Estimated by a model fitted to DFT

NaBiO3(0001) with a Mg2Sn(111) overlayer by estimated r2SCAN+rVV10 => interfacial work of separation 2.16 J/m2
Sr2ZnN2(110) with an Ir(111) overlayer by estimated r2SCAN+rVV10 (remark: this method failed a lab check: work of separation) => interfacial work of separation 2.05 J/m2